Estimates, from a fitted model

For each compound: ML-estimated electron work function [eV]; ML-estimated Debye temperature [K]; ML-estimated atomic volume [Å³]; ML-estimated room-temperature thermal conductivity [W/(m K)]
SmMn5Ga is 3.81 338 16.06 4.88
ZnP0.5As1.5O6 is 6.28 412 12.04 3.86
Pt0.06Cu0.94 is 4.72 331 11.93 189
WS3 is 5.24 212 21.4 8.4
PtLa0.04Te1.96 is 4.72 202 24.7 15.1
La0.44Sr0.56B6 is 2.61 849 10.08 37.5
Ce0.79Ca0.21B6 is 2.57 709 10.05 26.1
monoclinic Nd7S6Br9 [P2/c] is 4.43 203 28.3 1.01
Te2As2S is 5.09 206 26.1 1.03
Fe3PbO is 4.07 254 13.54 5.6
Ba3Ca2O5 [Cmmm] is 3.02 359 18.10 2.32
K0.99Ba0.01 is 2.29 87.0 75.3 85
Ba0.25Sr0.75B6 is 3.10 810 10.79 20.7
orthorhombic Hf5O4 [Pnma] is 3.60 383 13.26 7.3
AgS2 is 5.24 238 19.64 9.1
rhombohedral Gd0.02Ce0.98Ir3 [R-3m] is 3.67 150 17.69 8.7